Estimated by a model fitted to DFT

K2SnCl6(110) with a Ru(0001) overlayer
functional: ML-r2SCAN+rVV10
remark: this method failed a lab check: work of separation
work of separation: 0.8 J/m²

cubic GaN(110) with a Ca2SnO4(010) overlayer
functional: ML-r2SCAN+rVV10
work of separation: 2.3 J/m²

HoTl(100) with a NiSi(001) overlayer
functional: ML-r2SCAN+rVV10
work of separation: 3.4 J/m²

Li(110) on Sr-ended SrHfO3(010) (orthorhombic perovskite structure)
functional: ML-r2SCAN+rVV10
remark: this method failed a lab check: a work of adhesion's change between two substrates
work of separation: 1 J/m²